Estimates, from a fitted model

# ML-estimated volume per atom [Å³/atom]; ML-estimated formation enthalpy [eV/atom]
Y2Am6Te3H6O21: 12.8 -2.50
Yb8Sm3Am6As12: 26 -1.37
Sm3Th2FO8 (Pnma): 14.7 -3.99
K4Tb2UGe4O16: 16.1 -2.63
UTl2Ag2Te4: 30 -0.48
USi: 20 -0.44
LaSi2Th2: 26 -0.74
ThSi4Mo: 17.1 -0.53
Np(CoC)2: 11.6 -0.25
KTiUTe5: 31 -0.99
U2Ga8Au: 19.1 -0.38
H6Th2Cl2P: 15.3 -1.02
Mn3PoSb3S6Cl5: 25 -0.79
NaNpTeH2O7: 12.7 -1.85
SiSnU: 22 -0.38